{"compound": "Y2Sc2Hg2CN", "space_group": "P63/mmc", "method": "ML-r2SCAN", "phonon-limited resistivity at 300 K [μΩ cm]": 60}
{"compound": "Tm5Sc5ZnIn3Co2", "space_group": "P-3m1", "method": "ML-r2SCAN", "shear modulus [GPa]": 41.5}
{"compound": "CaMg2ZnF8", "space_group": "Cmmm", "method": "ML-r2SCAN", "predicted band gap [eV]": 6.48}
{"compound": "MgZn3Ga4SiGe3N12", "space_group": "P21", "method": "ML-r2SCAN", "energy of formation [eV/atom]": -0.60}
{"compound": "In0.1875Al0.125Ga0.6875As0.625P0.375–InP heterointerface, coherently strained to (110)-oriented InP", "method": "ML-HSE06 with spin–orbit coupling", "remark": "this method failed a lab check", "hole barrier from the first layer into the second [eV]": 0.39}
{"compound": "Ti3AlAu2", "space_group": "P63/mmc", "method": "ML-r2SCAN", "phonon-limited resistivity at 300 K [μΩ cm]": 65}
{"compound": "InGaAs (In fraction 0.3125)–InAlP (In fraction 0.875) heterointerface, coherently strained to (001)-oriented GaAs", "method": "ML-HSE06 with spin–orbit coupling", "remark": "this method failed a lab check", "electron barrier from the first layer into the second [eV]": 0.32}
{"compound": "Zr4Sc3B7MoC", "space_group": "Pmmm", "method": "ML-r2SCAN", "shear modulus [GPa]": 137}